compound, method, remark, effective work function [eV]
largely disordered La3Cr/amorphous Al2O3 stack, ML-r²SCAN, a learned potential made the glass; this method failed a lab check, 3.28
Mo/amorphous HfSiO4 stack, ML-r²SCAN, a learned potential made the glass; this method failed a lab check, 4.15
PdPb/amorphous Al2O3 stack, ML-r²SCAN, a learned potential made the glass; this method failed a lab check, 4.18
crystalline Cr3Be on amorphous HfSiO4, ML-r²SCAN, a learned potential made the glass; this method failed a lab check, 4.29
crystalline Cr3Al on amorphous Al2O3, ML-r²SCAN, a learned potential made the glass; this method failed a lab check, 4.11
crystalline YZrN2/amorphous SiO2 stack, ML-r²SCAN, a learned potential made the glass; this method failed a lab check, 3.05
crystalline Hf3VC4/amorphous HfO2 stack, ML-r²SCAN, a learned potential made the glass; this method failed a lab check, 4.30
CdSc/amorphous HfO2 stack, ML-r²SCAN, a learned potential made the glass; this method failed a lab check, 3.36